Rough figures, taken from calculations and perturbed at random

[approximate r2SCAN] BN (space group F-43m), +1 state of interstitially diffusing Ga, zinc-blende: migration barrier (in all three dimensions) = 5.37 eV